{"formula": "Na3SbO4", "sg": "No. 13", "case": "antisite Na on the Sb sublattice", "xc": "ML-r2SCAN with HSE06 band edges", "remark": "further charges may be stable", "E(-/0) - E_VBM [eV]": 1.46}
{"formula": "Na2MgBr4", "sg": "No. 65", "case": "Br-site vacancy", "xc": "ML-r2SCAN with HSE06 band edges", "remark": "further charges may be stable", "E(-/0) - E_VBM [eV]": 4.68}
{"formula": "K2LaCeTe4", "sg": "No. 10", "case": "substitutional C impurity at the Te site", "xc": "ML-r2SCAN+rVV10 with HSE06 band edges", "remark": "further charges may be stable", "E(-/0) - E_VBM [eV]": 1.17}
{"formula": "CdP2", "sg": "No. 96", "case": "substitutional C impurity at the P site", "xc": "ML-HSE06", "remark": "further charges may be stable", "E(-/0) - E_VBM [eV]": 0.58}